# A fitted model's guesses for real and hypothetical materials (not first-principles results)

When the junction between SrSnO₃ and Ba₀.₅Pb₀.₅Hf₀.₇₅Sn₀.₂₅O₃ on a (001) SrTiO₃ substrate is calculated with an ML model of a dielectric-dependent hybrid+SOC (remark: this method failed a lab check), the conduction band lineup (Ba₀.₅Pb₀.₅Hf₀.₇₅Sn₀.₂₅O₃ measured from SrSnO₃) is 0.56 eV.

When the junction between K₀.₅Ag₀.₅SbO₃ and BiLuO₃ on a (001) BiScO₃ substrate is calculated with an ML model of a dielectric-dependent hybrid+SOC (remark: this method failed a lab check), the conduction band lineup (BiLuO₃ measured from K₀.₅Ag₀.₅SbO₃) is 3.02 eV.

When the junction between CaTiO₃ and Sr₀.₅Pb₀.₅TiO₃ on a (001) SrTiO₃ substrate is calculated with an ML model of a dielectric-dependent hybrid+SOC (remark: this method failed a lab check), the conduction band lineup (Sr₀.₅Pb₀.₅TiO₃ measured from CaTiO₃) is -0.22 eV.

When the junction between La₀.₅Bi₀.₅ScO₃ and PbTiO₃ on a (001) SrTiO₃ substrate is calculated with an ML model of a dielectric-dependent hybrid+SOC (remark: this method failed a lab check), the conduction band lineup (PbTiO₃ measured from La₀.₅Bi₀.₅ScO₃) is -1.21 eV.

We ran an ML model of a dielectric-dependent hybrid+SOC on the junction between SrZr₀.₅Ti₀.₅O₃ and SrZr₀.₅Hf₀.₅O₃ on a (001) KNbO₃ substrate (remark: this method failed a lab check) and found that its conduction band lineup (SrZr₀.₅Hf₀.₅O₃ measured from SrZr₀.₅Ti₀.₅O₃) is 1.22 eV.

We ran an ML model of a dielectric-dependent hybrid+SOC on the junction between β-(Al₀.₂₅Ga₀.₇₅)₂O₃ and β-Al₁.₂₅In₀.₂₅Ga₀.₅O₃ on a (2̄01) β-Al₀.₇₅In₀.₂₅GaO₃ substrate (remark: this method failed a lab check) and found that its conduction band lineup (β-Al₁.₂₅In₀.₂₅Ga₀.₅O₃ measured from β-Al₀.₅Ga₁.₅O₃) is 0.45 eV.

We ran an ML model of a dielectric-dependent hybrid+SOC on the junction between SrHfO₃ and BaHf₀.₅Sn₀.₅O₃ on a (001) PbHfO₃ substrate (remark: this method failed a lab check) and found that its conduction band lineup (BaHf₀.₅Sn₀.₅O₃ measured from SrHfO₃) is 0.26 eV.

When the junction between KTaO₃ and K₀.₅Ag₀.₅SbO₃ on a (001) KTaO₃ substrate is calculated with an ML model of a dielectric-dependent hybrid+SOC (remark: this method failed a lab check), the conduction band lineup (K₀.₅Ag₀.₅SbO₃ measured from KTaO₃) is -2.12 eV.

When the junction between PbTiO₃ and La₀.₅Y₀.₅ScO₃ on a (001) K₀.₅Ag₀.₅NbO₃ substrate is calculated with an ML model of a dielectric-dependent hybrid+SOC (remark: this method failed a lab check), the conduction band lineup (La₀.₅Y₀.₅ScO₃ measured from PbTiO₃) is 2.88 eV.

When AgNbO3/PbZr0.5Ti0.5O3 on LSAT(001) is calculated with an ML model of a dielectric-dependent hybrid+SOC (remark: this method failed a lab check), the conduction band lineup (PbZr₀.₅Ti₀.₅O₃ measured from AgNbO₃) is 1.08 eV.

We ran an ML model of a dielectric-dependent hybrid+SOC on β-Al0.5In0.25Ga1.25O3/β-AlGaO3 on β-Al0.5Ga1.5O3(001) (remark: this method failed a lab check) and found that its conduction band lineup (β-AlGaO₃ measured from β-Al₀.₅In₀.₂₅Ga₁.₂₅O₃) is 0.77 eV.

We ran an ML model of a dielectric-dependent hybrid+SOC on the junction between β-(Al₀.₇₅Ga₀.₂₅)₂O₃ and β-(Al₀.₆₂₅Ga₀.₃₇₅)₂O₃ on a (010) β-Al₀.₇₅In₀.₂₅GaO₃ substrate (remark: this method failed a lab check) and found that its conduction band lineup (β-Al₁.₂₅Ga₀.₇₅O₃ measured from β-Al₁.₅Ga₀.₅O₃) is -0.18 eV.

We ran an ML model of a dielectric-dependent hybrid+SOC on the junction between Y₀.₅Bi₀.₅ScO₃ and Ba₀.₅Ca₀.₅Sn₀.₂₅Ge₀.₇₅O₃ on a (001) LaScO₃ substrate (remark: this method failed a lab check) and found that its conduction band lineup (Ba₀.₅Ca₀.₅Sn₀.₂₅Ge₀.₇₅O₃ measured from Y₀.₅Bi₀.₅ScO₃) is -2.70 eV.

We ran an ML model of a dielectric-dependent hybrid+SOC on the junction between Sr₀.₅Ca₀.₅HfO₃ and KNbO₃ on a (001) SrZrO₃ substrate (remark: this method failed a lab check) and found that its conduction band lineup (KNbO₃ measured from Sr₀.₅Ca₀.₅HfO₃) is -3.04 eV.

We ran an ML model of a dielectric-dependent hybrid+SOC on the junction between LaGa₀.₅Y₀.₅O₃ and LaAl₀.₂₅Sc₀.₇₅O₃ on a (001) LaGa₀.₅Sc₀.₅O₃ substrate (remark: this method failed a lab check) and found that its conduction band lineup (LaAl₀.₂₅Sc₀.₇₅O₃ measured from LaGa₀.₅Y₀.₅O₃) is -0.49 eV.

When the junction between KTa₀.₇₅Nb₀.₂₅O₃ and PbTiO₃ on a (001) Ba₀.₅Pb₀.₅SnO₃ substrate is calculated with an ML model of a dielectric-dependent hybrid+SOC (remark: this method failed a lab check), the conduction band lineup (PbTiO₃ measured from KTa₀.₇₅Nb₀.₂₅O₃) is -0.06 eV.

We ran an ML model of a dielectric-dependent hybrid+SOC on the junction between β-(Al₀.₆₂₅Ga₀.₃₇₅)₂O₃ and β-(Al₀.₃₇₅Ga₀.₆₂₅)₂O₃ on a (2̄01) β-Al₀.₅In₀.₂₅Ga₁.₂₅O₃ substrate (remark: this method failed a lab check) and found that its conduction band lineup (β-Al₀.₇₅Ga₁.₂₅O₃ measured from β-Al₁.₂₅Ga₀.₇₅O₃) is -0.44 eV.

When the junction between AgNbO₃ and NaTa₀.₂₅Nb₀.₇₅O₃ on a (001) NaNbO₃ substrate is calculated with an ML model of a dielectric-dependent hybrid+SOC (remark: this method failed a lab check), the conduction band lineup (NaTa₀.₂₅Nb₀.₇₅O₃ measured from AgNbO₃) is 0.41 eV.

We ran an ML model of a dielectric-dependent hybrid+SOC on the junction between β-Al₀.₅In₀.₅GaO₃ and β-(Al₀.₂₅Ga₀.₇₅)₂O₃ on a (001) β-Al₀.₅Ga₁.₅O₃ substrate (remark: this method failed a lab check) and found that its conduction band lineup (β-Al₀.₅Ga₁.₅O₃ measured from β-Al₀.₅In₀.₅GaO₃) is 0.49 eV.

We ran an ML model of a dielectric-dependent hybrid+SOC on the junction between BiScO₃ and Ba₀.₅Ca₀.₅Zr₀.₂₅Hf₀.₇₅O₃ on a (001) LaAl₀.₅Y₀.₅O₃ substrate (remark: this method failed a lab check) and found that its conduction band lineup (Ba₀.₅Ca₀.₅Zr₀.₂₅Hf₀.₇₅O₃ measured from BiScO₃) is 1.11 eV.

We ran an ML model of a dielectric-dependent hybrid+SOC on the junction between Ba₀.₅Sr₀.₅Ti₀.₅Ge₀.₅O₃ and K₀.₅Na₀.₅NbO₃ on a (001) LaGaO₃ substrate (remark: this method failed a lab check) and found that its conduction band lineup (K₀.₅Na₀.₅NbO₃ measured from Ba₀.₅Sr₀.₅Ti₀.₅Ge₀.₅O₃) is -1.65 eV.

When the junction between Ca₀.₅Pb₀.₅HfO₃ and BiScO₃ on a (001) Y₀.₅Bi₀.₅ScO₃ substrate is calculated with an ML model of a dielectric-dependent hybrid+SOC (remark: this method failed a lab check), the conduction band lineup (BiScO₃ measured from Ca₀.₅Pb₀.₅HfO₃) is -1.02 eV.

We ran an ML model of a dielectric-dependent hybrid+SOC on β-Al0.75Ga1.25O3/β-Al0.5In0.25Ga1.25O3 on β-Al1.25Ga0.75O3(−201) (remark: this method failed a lab check) and found that its conduction band lineup (β-Al₀.₅In₀.₂₅Ga₁.₂₅O₃ measured from β-Al₀.₇₅Ga₁.₂₅O₃) is -0.41 eV.

When SrZr0.25Ge0.75O3/Ba0.5Ca0.5GeO3 on KTa0.5Sb0.5O3(001) is calculated with an ML model of a dielectric-dependent hybrid+SOC (remark: this method failed a lab check), the conduction band lineup (Ba₀.₅Ca₀.₅GeO₃ measured from SrZr₀.₂₅Ge₀.₇₅O₃) is -2.59 eV.